- yttrium diboride in P3: ML-PBEsol with spin–orbit coupling phonon-limited resistivity at 300 K 27.6 μΩ cm
- Ag2HgGeSe4 in I-42m, H at an interstitial site: ML-r²SCAN+rVV10 with HSE06 band edges (remark: further charges may be stable) transition level above valence band (+1/0) 0.46 eV